Learned estimates of DFT results

Calculations on a (0 1 0)-oriented surface of orthorhombic Cd<sub>2</sub>CuCa (Cmcm, no. 63) with ML-r2SCAN yield an electron work function of 2.85 eV.